1. LaSc(AsO4)2 (P-3m1): ML-DFT (r2SCAN) (remark: without LO-TO splitting) ω_max(Γ) 950 cm^-1
2. tetragonal GaTiVO6 (P42nm, No. 102): ML-DFT (r2SCAN) (remark: without LO-TO splitting) ω_max(Γ) 822 cm^-1
3. monoclinic Ba2FeTe2Mo2SeO16 (Cc, No. 9): ML-DFT (r2SCAN) (remark: without LO-TO splitting) ω_max(Γ) 886 cm^-1
4. monoclinic Al2Ti4O11 (P21/c, No. 14): ML-r2SCANh (remark: without LO-TO splitting) ω_max(Γ) 924 cm^-1